formula & symmetry & case & method & remark & result \\
\hline
amorphous Si$_{0.69}$Y$_{0.31}$O$_{0.774}$N$_{0.714}$ & - & - & ML-r2SCAN with HSE06's shift & a learned potential made the glass; this method failed a lab check & predicted E$_{Tauc}$ 4.6 eV \\
C$_{11}$H$_{15}$N$_3$O$_5$ & No. 2 & - & ML-r2SCAN+rVV10 & - & predicted E$_g$ 2.9 eV \\
amorphous 80.2MgO–19.8B$_2$O$_3$ (mol%) & - & - & ML-DFT (r2SCAN) & a learned potential made the glass & static dielectric constant 8 \\
Na4CuNiO4 & P-4 & neutral O vacancy, O-rich & ML-r2SCAN+U & - & formation energy E$_f$ 3.4 eV \\
Mg(0001)/CaTiO$_3$(100) stack & - & - & ML-r2SCAN+rVV10 & this method failed a lab check & W$_{sep}$ 1.1 J m⁻² \\
(010)-oriented Y$_3$AgS$_5$ surface & No. 55 & - & ML-DFT (r2SCAN) & - & ionization energy 5.8 eV \\
Zn12Sn5Si7N24 & P1 & Al on Si's site & an ML model of the study of a defect (r2SCAN+rVV10, against HSE06's band edges, with one trapped carrier's self-interaction removed) & further charges may be stable & defect formation enthalpy at mid-gap E$_F$ under the growth conditions most favourable to the defect 0.5 eV \\
(211)-oriented YZrRu$_2$ surface & No. 123 & - & ML-r2SCAN+rVV10 & - & surface energy 2.4 J m⁻² \\
Pt$_3$Ga/GaAs(001) & - & - & ML-DFT (r2SCAN) & - & energy per unit interface area 0.4 J m⁻² \\
Ca$_2$Pd$_3$O$_8$ & No. 12 & - & ML-DFT (r2SCAN) & - & effective mass of holes 4 m_0 \\
La$_2$Zr$_2$O$_7$(110) (Fd-3m) on a GaSe(0001) (P6$_3$/mmc) substrate & - & - & ML-r2SCAN+rVV10 with HSE06 band edges & - & VBM of La$_2$Zr$_2$O$_7$ relative to GaSe -1.1 eV \\
Ta$_2$Ni(101) (I4/mcm) on BaCu$_2$Se$_2$(101) (Pnma) & - & - & ML-r2SCAN+rVV10 with HSE06 band edges & this method failed a lab check & φ$_{Bn}$ 0.7 eV \\